Output of a DFT surrogate for possibly hypothetical materials (not calculations).

Q: What does ML-DFT (r2SCAN) give for the (110) surface of Cu5Co4Ni [P4/mmm]?
A: The surface energy is 1.95 J/m².

Task: estimate the ML-DFT (r2SCAN) result for the (101) surface of Mg3SSe2 [Cc].
Answer: surface energy 0.58 J/m²

Task: estimate the ML-DFT (r2SCAN) result for MgZr3N(0 4 1) [Cmcm].
Answer: surface energy 1.63 J/m²

Task: estimate the ML-DFT (r2SCAN) result for the (20-1) surface of EuLu4Ag3IrPt15 [C2/m].
Answer: surface energy 1.58 J/m²